Estimates, from a fitted model

Each compound, then its ML-estimated formation enthalpy [eV/atom]
S5 Tm3 (space group No. 63): -2.3
F4 In1 K1: -2.9
Ca1 Sb6 (space group No. 11): -0.28
C3N2: 0.41
Ce5 Ho5 Sn7: -0.8
Hf2Si5: -0.56
Ti1 W3 Zr2: -0.08
Mn3S10W2: -0.73
Hf1 Pt2: -1.1
C2 Cr2 O2: -1.0
F14 O2 Si3 Tb2: -3.8
As4 S7 Zn1: -0.29
LaN2: -1.0
ErOF (space group P21/c): -4.2
CsSb3Se5 (space group Pnma): -0.47
Co2.4Mn0.01Al0.35O4 (space group No. 227): -1.5
Ag1 Cs2 I6 Lu1: -1.5
Ag8 Sn1 Te6: -0.17
BiCo (space group P63/mmc): 0.10
Br1 Pr1 S1 (space group No. 129): -2.4
Lu1 Ni3: -0.41
Cs2CeAgCl6: -2.2
Br2 Mn1 O6: -0.43
K3H3C2O6: -1.6
Cu3 S4 Sc1: -0.9
Ag3Pt: -0.02
Ba4 H2 O15 Se4 Ti2: -2.2
Cu1 Na2 O2: -1.4
tellurium disulfide: 0.00
Cd2 Gd1: -0.39
Ti2FeH11: -0.09
Cl2 I1 Li1 O1: -1.1